Surrogate-model predictions

According to ML-predicted HSE06, a single O interstitial immediately neighbouring C at a site normally held by O in beta-Ga2O3 (C2/m) (remark: shallow levels aren't counted) has a transition level above valence band (0/-2) of 3.79 eV.

According to ML-estimated HSE06, the Cu_Hf-Na_Hf pair in monoclinic HfO2 has an equilibrium binding energy at the host's own trapped hole's level of 0.59 eV.

According to ML-estimated HSE06, migration of interstitial As in Al2O3 (C2/m) (θ-phase, charge +3) has an activation energy for migration of 1.16 eV.

According to ML-predicted HSE06, the nearest-neighbour pair of one F atom in an interstitial position and one Ba atom in place of a host In atom in bixbyite In2O3 (Ia-3) (remark: shallow levels aren't counted) has a ε(-1/-2) − E_V of 1.42 eV.